Surrogate-model predictions

a fluorite CaF2(110)/orthorhombic Sr2Ta2O7(010) stack was studied in surrogate r2SCAN+rVV10, where its work per unit area to separate the interface into two free surfaces equals 1.4 J m-2. Within surrogate r2SCAN+rVV10, an orthorhombic ScGe(111)/cubic CoSi2(111) stack is found to have a work per unit area to separate the interface into two free surfaces of 2.4 J m-2. a cubic TiW(110) [bcc (110)]/marcasite-type OsSb2(010) stack was studied in surrogate r2SCAN+rVV10 (remark: this method failed a lab check: work of separation), where its work per unit area to separate the interface into two free surfaces equals 3.2 J m-2. Within surrogate r2SCAN+rVV10, a hexagonal Ti2InN(0001)/hexagonal MgB2(10-11) stack is found to have a work per unit area to separate the interface into two free surfaces of 4.1 J m-2. a fcc Pt(111)/hexagonal Zr5Ge3(0001) stack was studied in surrogate r2SCAN+rVV10, where its work per unit area to separate the interface into two free surfaces equals 4.9 J m-2. a cubic V3Sn(111)/rhombohedral Sb2TeSe2(0001) stack was studied in surrogate r2SCAN+rVV10 (remark: this method failed a lab check: work of separation), where its work per unit area to separate the interface into two free surfaces equals 2.4 J m-2. a monoclinic Co2Al9(011)/orthorhombic K2PtS2(011) stack was studied in surrogate r2SCAN+rVV10 (remark: this method failed a lab check: work of separation), where its work per unit area to separate the interface into two free surfaces equals 0.7 J m-2. Within surrogate r2SCAN+rVV10, a cubic SrTl(110)/tetragonal CuInS2(101) stack (remark: this method failed a lab check: work of separation) is found to have a work per unit area to separate the interface into two free surfaces of 1.6 J m-2. a fcc Cu(111)/C15 YPt2(100) stack was studied in surrogate r2SCAN+rVV10, where its work per unit area to separate the interface into two free surfaces equals 2.9 J m-2. a β-Mn-type Mo3Al2C(110)/bcc Cr(110) stack was studied in surrogate r2SCAN+rVV10, where its work per unit area to separate the interface into two free surfaces equals 3.7 J m-2. Within surrogate r2SCAN+rVV10, a tetragonal Nb5Ge3(110)/cubic YH2(110) stack is found to have a work per unit area to separate the interface into two free surfaces of 2.3 J m-2. a cubic Cu3VS4(100)/tetragonal K2HgO2(001) stack was studied in surrogate r2SCAN+rVV10, where its work per unit area to separate the interface into two free surfaces equals 0.8 J m-2.